At the ML-r²SCAN level, monoclinic CaPb2F10 [C2/c] shows a predicted bandgap of 3.51 eV.
At the ML-r2SCANh level, Hf2MnSn3WO12 [P42/m] shows a predicted bandgap of 1.98 eV.
According to ML-r²SCAN, monoclinic Rb4Mo5O15(AlO3)2·2H2O [C2] has a predicted bandgap of 3.85 eV.
According to ML-r2SCAN+rVV10, orthorhombic Dy2NCl3 [Pbcn] (remark: 4f levels left out) has a predicted bandgap of 4.15 eV.
At the ML-r²SCAN level, tetragonal Y5Pt6S4 [P4mm] shows a predicted bandgap of 0.00 eV.
According to ML-r²SCAN, KCrP2S7 [P1] has a predicted bandgap of 2.05 eV.
At the ML-r²SCAN level, rhombohedral Ac2LaZrSbO9 [R3] shows a predicted bandgap of 4.42 eV.
According to ML-r2SCAN+rVV10, orthorhombic Ba3Sb2F [Cmcm] has a predicted bandgap of 0.00 eV.
According to ML-r²SCAN, monoclinic Ag3Au4La2 [C2/m] has a predicted bandgap of 0.00 eV.
At the ML-r²SCAN level, rhombohedral TaAl3Cd2O9 [R3] shows a predicted bandgap of 3.76 eV.
At the ML-r²SCAN level, cubic Al3In [Pm-3m] shows a predicted bandgap of 0.00 eV.
According to ML-r2SCAN+rVV10, hexagonal BaYPtTe3 [P63/mmc] has a predicted bandgap of 0.00 eV.